# Approximate values from a learned model for possibly hypothetical materials

Compound  Functional  Remark  Predicted Tauc band gap [eV]
amorphous Al67Sr13Zr11Ni9 oxide  ML-r2SCAN with HSE06's shift  a learned potential made the glass; this method failed a lab check  5.2
amorphous Al-Zr-Hf-O-N (cation ratio Al:Zr:Hf = 55:26:19, N/(N+O) = 0.5)  ML-r2SCAN with HSE06's shift  a learned potential made the glass; this method failed a lab check  3.6
amorphous Ge–Te–Se (14 at.% Ge, 27 at.% Te and 59 at.% Se)  ML-r2SCAN with HSE06's shift  a learned potential made the glass; this method failed a lab check  1.1
amorphous CaSiOx (Ca:Si = 76:24)  ML-r2SCAN with HSE06's shift  a learned potential made the glass; this method failed a lab check  5.2
amorphous Si₀.₄₅Hf₀.₄₄La₀.₁₁Ox  ML-r2SCAN with HSE06's shift  a learned potential made the glass; this method failed a lab check  6.0
amorphous As53Si21In15Zn11 oxide  ML-r2SCAN with HSE06's shift  a learned potential made the glass; this method failed a lab check  4.1
amorphous BCaOx (B:Ca = 96:4)  ML-r2SCAN with HSE06's shift  a learned potential made the glass; this method failed a lab check  7.8
amorphous Al₀.₄₉Zr₀.₃₈P₀.₁₃Ox  ML-r2SCAN with HSE06's shift  a learned potential made the glass; this method failed a lab check  5.5
amorphous Ge–Sb–Se (3 at.% Ge, 4 at.% Sb and 93 at.% Se)  ML-r2SCAN with HSE06's shift  a learned potential made the glass; this method failed a lab check  1.4
amorphous Hf₀.₄₇Ba₀.₂₈Al₀.₁₆Si₀.₀₉Ox  ML-r2SCAN with HSE06's shift  a learned potential made the glass; this method failed a lab check  5.6
amorphous Y₀.₅₃Si₀.₂₅Al₀.₂₂Ox  ML-r2SCAN with HSE06's shift  a learned potential made the glass; this method failed a lab check  6.0
amorphous Y-Si-B-O-N (cation ratio Y:Si:B = 51:41:8, N/(N+O) = 0.43)  ML-r2SCAN with HSE06's shift  a learned potential made the glass; this method failed a lab check  4.2
amorphous W49Si46Co5 oxide  ML-r2SCAN with HSE06's shift  a learned potential made the glass; this method failed a lab check  4.3
amorphous Ge–Sb–Te–Se (11 at.% Ge, 10 at.% Sb, 25 at.% Te and 54 at.% Se)  ML-r2SCAN with HSE06's shift  a learned potential made the glass; this method failed a lab check  1.1
amorphous Si87Mn6Al7 oxide  ML-r2SCAN with HSE06's shift  a learned potential made the glass; this method failed a lab check  5.4
amorphous As–Te–Se (10 at.% As, 11 at.% Te and 79 at.% Se)  ML-r2SCAN with HSE06's shift  a learned potential made the glass; this method failed a lab check  1.2